Neural-network predictions for real and hypothetical materials (not simulated directly)

| Formula | Functional | Remark | Work of separation [J/m²] |
|---|---|---|---|
| Pm-3m TiTc(100) on F-43m CdTe(110) | ML-r2SCAN+rVV10 | this method failed a lab check | 2.3 |
| marcasite-type NiSb2(010) on cubic C(111) | ML-r2SCAN+rVV10 | this method failed a lab check | 3.1 |
| tetragonal Ta2B(101) on orthorhombic BiTi8O7(010) | ML-r2SCAN+rVV10 | this method failed a lab check | 3.1 |
| I4/mmm WSi2(110) on Fm-3m YSe(100) | ML-r2SCAN+rVV10 | this method failed a lab check | 1.9 |
| MAX-phase V2GaC(10-10) on t-HfO2(100) | ML-r2SCAN+rVV10 | this method failed a lab check | 1.2 |
| P63/mmc BN(0001) on R-3c AlF3(0001), fit 3 | ML-r2SCAN+rVV10 | this method failed a lab check | 0.2 |
| cubic Nb3Sn(110) on body-centered cubic Ta(110) | ML-r2SCAN+rVV10 | this method failed a lab check | 4.8 |
| orthorhombic BaPd(010) on tetragonal InGaAs2(100) [zincblende (110)] | ML-r2SCAN+rVV10 | this method failed a lab check | 1.1 |